Output of a DFT surrogate (not first-principles results).

Within ML-r²SCAN with HSE06 band edges, ZrIr3 on a diamond (110) substrate (remark: this method failed a lab check) is found to have a φBn of 4.29 eV.

Within ML-r²SCAN with HSE06 band edges, dizirconium silicide on an AlGaN2 (0001) substrate (remark: this method failed a lab check) is found to have a φBn of 0.76 eV.

Within ML-r²SCAN with HSE06 band edges, Ni5Ga3 on Ga2AsP(110) (remark: this method failed a lab check) is found to have a φBn of 1.03 eV.

Er5Si3 on a silicon (111) substrate, with S segregation was studied in ML-r²SCAN with HSE06 band edges (remark: this method failed a lab check; 4f levels left out), where its φBn equals 0.32 eV.